Estimated by a model fitted to DFT

[ML-predicted r2SCAN+rVV10] Pmmn Cu3Al(001) on Pnma Pt2Ge3(100): ideal work of separation (W_sep) = 2.43 J/m²
[ML-predicted r2SCAN+rVV10] I4/mcm Co2B(110) on Fm-3m Ir(110): ideal work of separation (W_sep) = 4.97 J/m²